# Learned estimates of DFT results for materials that may not exist (not first-principles results)

When Nb_Zr in ZrSr2O4 (space group I4/mmm, tetragonal) (in the growth that favours it most) is calculated with ML-r²SCAN with HSE06 band edges (remark: further charges may be stable), the formation energy with Fermi level in mid gap is -0.80 eV.
We ran ML-r²SCAN with HSE06 band edges on La_Co in lanthanum cobaltite (LaCoO3) (space group P42/nmc, tetragonal) (in the growth that favours it most) (remark: further charges may be stable) and found that its formation energy with Fermi level in mid gap is 4.02 eV.
We ran ML-r²SCAN+rVV10 with HSE06 band edges on N_O in calcium metaborate (CaB2O4) (space group P63, hexagonal) (in the growth that favours it most) (remark: further charges may be stable) and found that its formation energy with Fermi level in mid gap is 1.30 eV.
We ran ML-r²SCAN+rVV10 with HSE06 band edges on Se on As's site in InAsS4 (space group I-4) (in the growth that favours it most) (remark: further charges may be stable) and found that its formation energy with Fermi level in mid gap is 1.47 eV.
We ran ML-r²SCAN with HSE06 band edges on Mg_i in magnesium tantalate (MgTa2O6) (space group C2/m, monoclinic) (in the growth that favours it most) (remark: further charges may be stable) and found that its formation energy with Fermi level in mid gap is -1.40 eV.
We ran ML-r²SCAN with HSE06 band edges on v_Sn in ordered Sn0.5Ge0.5Se0.5S0.5 (space group Pmn21, orthorhombic) (in the growth that favours it most) (remark: further charges may be stable) and found that its formation energy with Fermi level in mid gap is 0.35 eV.
We ran ML-r²SCAN with HSE06 band edges on v_O in Sn3Sc4O12 (space group P1, triclinic) (in the growth that favours it most) (remark: further charges may be stable) and found that its formation energy with Fermi level in mid gap is 0.50 eV.
We ran ML-r²SCAN with HSE06 band edges on Nb_P in Li4P3NbO12 (space group R3, rhombohedral) (in the growth that favours it most) (remark: further charges may be stable) and found that its formation energy with Fermi level in mid gap is 1.35 eV.
When Se_i in Pt8Ba8Te8SeO47 (space group P1, triclinic) (in the growth that favours it most) is calculated with ML-r²SCAN with HSE06 band edges (remark: further charges may be stable), the formation energy with Fermi level in mid gap is 3.18 eV.
We ran ML-r²SCAN with HSE06 band edges on Na_i in osmium sesquisilicide (Os2Si3) (space group Pbcn, orthorhombic) (in the growth that favours it most) (remark: further charges may be stable) and found that its formation energy with Fermi level in mid gap is 4.21 eV.
When Er_Y in InY3O6 (space group R-3, rhombohedral) (in the growth that favours it most) is calculated with ML-r²SCAN with HSE06 band edges (remark: further charges may be stable), the formation energy with Fermi level in mid gap is 0.13 eV.
When Te on Sb's site in Hf2Pd2AlSb (space group I-42d) (in the growth that favours it most) is calculated with ML-r²SCAN with HSE06 band edges (remark: further charges may be stable), the formation energy with Fermi level in mid gap is 0.58 eV.
When Cl on O's site in SrCaLu2O5 (space group Cmcm) (in the growth that favours it most) is calculated with ML-r²SCAN with HSE06 band edges (remark: further charges may be stable), the formation energy with Fermi level in mid gap is 0.50 eV.
We ran an ML model of the study of a defect (r²SCAN, against HSE06's band edges) on Si_Sn in Sn3Ti2O10 (space group Cmm2, orthorhombic) (remark: further charges may be stable) and found that its defect's formation energy in mid-gap, under the growth that favours it is 0.88 eV.
When Sb_i in BiZnSr2Sb (space group P1, triclinic) (in the growth that favours it most) is calculated with ML-r²SCAN+rVV10 with HSE06 band edges (remark: further charges may be stable), the formation energy with Fermi level in mid gap is 1.72 eV.
We ran ML-r²SCAN+rVV10 with HSE06 band edges on O on P's site in In4AsP3 (space group Amm2) (in the growth that favours it most) (remark: further charges may be stable) and found that its formation energy with Fermi level in mid gap is 1.51 eV.